- Ba2LaIrO6 (No. 225): ML-DFT-r2SCAN Curie-Weiss temperature θCW 278 K
- Ni2SeS (No. 156): ML-DFT-r2SCAN imaginary part of the dielectric constant due to interband transitions at 5 eV 3.9
- MgMoN2 (No. 166): ML-DFT-r2SCAN Debye velocity 5.7 km s⁻¹
- kesterite Cu2BeSnSe4, at 300 K: ML-r2SCAN+rVV10 isochoric heat capacity per unit volume 1.8 MJ/(m³ K)
- BeFeTiO4 (Imma): ML-r2SCAN+U ∂Eg/∂p -12 meV/GPa
- Sr2Mn3Nb3P8 (No. 107): ML-DFT-r2SCAN Young's modulus (Y) 103 GPa
- KMnCoF6 (No. 74): ML-r2SCAN+U me* along c 10 m_0
- Tm3Hf4Sn4 (No. 12): ML-DFT-r2SCAN DOS(EF) 0.58 per eV per atom
- Mg3Ta12RuO31 (No. 47), at 300 K: ML-DFT-r2SCAN c-axis lattice thermal conductivity 5 W/m-K
- Sn7Ge3 (P-1): ML-DFT-r2SCAN optical reflectivity R at 550 nm 53 %
- Gd3Y5O12 (No. 1): ML-DFT-r2SCAN elastic stiffness constant C11 232 GPa
- Ca4RhSn8 (No. 157): ML-DFT-r2SCAN imaginary part of the dielectric constant due to interband transitions at 2 eV 17
- BaMgZnS3 (No. 63), at 300 K: ML-DFT-r2SCAN lattice thermal diffusivity αL 1.1 mm²/s
- HfAl10GaPd2 (No. 139): ML-DFT-r2SCAN smallest principal Drude plasma energy ħω_p 2.9 eV
- film of BaNb4O6 (100) [P4/mmm] on HoS (100) [Fm-3m]: ML-r2SCAN+rVV10 Φ(BaNb4O6) − Φ(HoS) 1.2 eV
- Ba2CaAg6Se9 (No. 35): ML-DFT-r2SCAN imaginary part of the dielectric constant due to interband transitions at 1 eV 8
- ZnVO3 (No. 2): ML-r2SCAN+U and HSE06 infrared intensity sum 5140 km/mol
- magnesium boron nitride (Mg3BN3) (No. 194), oxygen atom occupying a nitrogen lattice site, in the growth that favours it most: ML-r2SCAN with HSE06 band edges (remark: further charges may be stable) formation energy in the +1 charge state with the Fermi level at the valence band maximum -1.8 eV
- SrAgScS3 (No. 1): ML-DFT-r2SCAN CB1–CB2 separation 0.4 eV
- Au2ZnGa (No. 13): ML-DFT-r2SCAN optical reflectivity R at 450 nm 73 %
- Sr4RhAg3 (No. 25): ML-DFT-r2SCAN elastic stiffness constant C12 24 GPa
- YGe6Ru (C2/m): ML-DFT-r2SCAN transverse sound velocity 2.8 km s⁻¹
- Ba4GaBi8 (No. 25): ML-r2SCAN+rVV10 optical reflectivity R at 450 nm 49 %
- Y2Co2BiPd3 (No. 129): ML-DFT-r2SCAN absorption cross section per unit volume of a small sphere in water from 700 to 1350 nm 5.5 μm²/μm³